# A fitted model's guesses for real and hypothetical materials

When the TiSe2–monolayer MoSi2N4 interface is calculated with ML-r²SCAN+rVV10 with HSE06 band edges (remark: this method failed a lab check), the Φ_Bn is 1.79 eV.
When the Os(10-10)–monolayer GaTe interface is calculated with ML-r²SCAN+rVV10 with HSE06 band edges (remark: this method failed a lab check), the Φ_Bn is 0.85 eV.
We ran ML-r²SCAN+rVV10 with HSE06 band edges on the PtTe2–monolayer GaSe interface (remark: this method failed a lab check) and found that its Φ_Bn is 0.98 eV.
When the TaC(100)–monolayer MoTe2 interface is calculated with ML-r²SCAN+rVV10 with HSE06 band edges (remark: this method failed a lab check), the Φ_Bn is 0.27 eV.
When monolayer PdS2 on Re(0001) is calculated with ML-r²SCAN+rVV10 with HSE06 band edges (remark: this method failed a lab check), the Φ_Bn is 0.92 eV.
We ran ML-r²SCAN+rVV10 with HSE06 band edges on the Zn(0001)–monolayer HfS2 interface (remark: this method failed a lab check) and found that its Φ_Bn is 0.27 eV.
When the Ti3C2Cl2–monolayer WSSe (Se side down) interface is calculated with ML-r²SCAN+rVV10 with HSE06 band edges (remark: this method failed a lab check), the Φ_Bn is 1.35 eV.
When monolayer PtSe2 on MoSi2(110) is calculated with ML-r²SCAN+rVV10 with HSE06 band edges (remark: this method failed a lab check), the Φ_Bn is 0.85 eV.
We ran ML-r²SCAN+rVV10 with HSE06 band edges on monolayer antimonene on TaN(110) (remark: this method failed a lab check) and found that its Φ_Bn is 0.89 eV.
When the WSi2(110)–monolayer WS2 interface is calculated with ML-r²SCAN+rVV10 with HSE06 band edges (remark: this method failed a lab check), the Φ_Bn is 0.52 eV.
We ran ML-r²SCAN+rVV10 with HSE06 band edges on the NiTe2–monolayer phosphorene interface (remark: this method failed a lab check) and found that its Φ_Bn is 0.72 eV.
When monolayer Bi2Te3 on As(0001) is calculated with ML-r²SCAN+rVV10 with HSE06 band edges (remark: this method failed a lab check), the Φ_Bn is -0.57 eV.
We ran ML-r²SCAN+rVV10 with HSE06 band edges on the Sn(101)–monolayer MoTe2 interface (remark: this method failed a lab check) and found that its Φ_Bn is 0.57 eV.
When the Rh(100)–monolayer α-In2Se3 (octahedral In down) interface is calculated with ML-r²SCAN+rVV10 with HSE06 band edges (remark: this method failed a lab check), the Φ_Bn is -0.05 eV.
When the TaN(110)–monolayer Bi2Se3 interface is calculated with ML-r²SCAN+rVV10 with HSE06 band edges (remark: this method failed a lab check), the Φ_Bn is -0.52 eV.
We ran ML-r²SCAN+rVV10 with HSE06 band edges on the ZrSiSe–monolayer ZrNCl interface (remark: this method failed a lab check) and found that its Φ_Bn is 0.37 eV.
When the Mo(110)–monolayer α-In2Se3 (tetrahedral In down) interface is calculated with ML-r²SCAN+rVV10 with HSE06 band edges (remark: this method failed a lab check), the Φ_Bn is 0.50 eV.
We ran ML-r²SCAN+rVV10 with HSE06 band edges on monolayer SnO on Ti2CCl2 (remark: this method failed a lab check) and found that its Φ_Bn is 2.63 eV.
We ran ML-r²SCAN+rVV10 with HSE06 band edges on the AuIn2(111)–monolayer SnS interface (remark: this method failed a lab check) and found that its Φ_Bn is 0.83 eV.
We ran ML-r²SCAN+rVV10 with HSE06 band edges on monolayer GaSe on VTe2 (remark: this method failed a lab check) and found that its Φ_Bn is 1.42 eV.
When monolayer GeSe on Td-WTe2 is calculated with ML-r²SCAN+rVV10 with HSE06 band edges (remark: this method failed a lab check), the Φ_Bn is 1.45 eV.
When the Ir(100)–monolayer α-In2Se3 (tetrahedral In down) interface is calculated with ML-r²SCAN+rVV10 with HSE06 band edges (remark: this method failed a lab check), the Φ_Bn is 0.12 eV.
We ran ML-r²SCAN+rVV10 with HSE06 band edges on the Sn(100)–monolayer α-In2Se3 (tetrahedral In down) interface (remark: this method failed a lab check) and found that its Φ_Bn is 0.28 eV.
When the CoSi2(110)–monolayer MoTe2 interface is calculated with ML-r²SCAN+rVV10 with HSE06 band edges (remark: this method failed a lab check), the Φ_Bn is 0.57 eV.
We ran ML-r²SCAN+rVV10 with HSE06 band edges on the RuO2(110)–monolayer BiOBr interface (remark: this method failed a lab check) and found that its Φ_Bn is 0.31 eV.
We ran ML-r²SCAN+rVV10 with HSE06 band edges on monolayer MoSSe (S side down) on In(101) (remark: this method failed a lab check) and found that its Φ_Bn is 0.18 eV.
We ran ML-r²SCAN+rVV10 with HSE06 band edges on the HfSiS–monolayer SnS interface (remark: this method failed a lab check) and found that its Φ_Bn is 1.60 eV.
When monolayer SnO on Td-MoTe2 is calculated with ML-r²SCAN+rVV10 with HSE06 band edges (remark: this method failed a lab check), the Φ_Bn is 2.51 eV.
We ran ML-r²SCAN+rVV10 with HSE06 band edges on the HfTe2–monolayer ZrSe2 interface (remark: this method failed a lab check) and found that its Φ_Bn is 0.23 eV.
We ran ML-r²SCAN+rVV10 with HSE06 band edges on the HfN(100)–monolayer α-In2Se3 (tetrahedral In down) interface (remark: this method failed a lab check) and found that its Φ_Bn is 0.02 eV.
We ran ML-r²SCAN+rVV10 with HSE06 band edges on the TiSe2–monolayer arsenene interface (remark: this method failed a lab check) and found that its Φ_Bn is 1.67 eV.
We ran ML-r²SCAN+rVV10 with HSE06 band edges on the CuZn(110)–monolayer BiOCl interface (remark: this method failed a lab check) and found that its Φ_Bn is -0.12 eV.